A (211) slab of MgBe3O4 (P-43m) was studied in an ML model of the study of adsorption in HSE06+D4 (starting from r²SCAN's structures), where its ΔE_O* (HSE06+D4) equals 1.95 eV.
A (001) slab of ZrMoS3 (P21/m) was studied in ML-r²SCAN, where its r2SCAN-calculated oxygen adsorption energy ΔE_O equals -0.15 eV.